the WSi2(110)–Sn(100) interface was studied in ML-r2SCAN+rVV10 (remark: this method failed a lab check), where its Young contact angle θY equals 0 degrees.
Within ML-r2SCAN+rVV10, In(101) on SnO2(101) (rutile structure) (remark: this method failed a lab check) is found to have a Young contact angle θY of 0 degrees.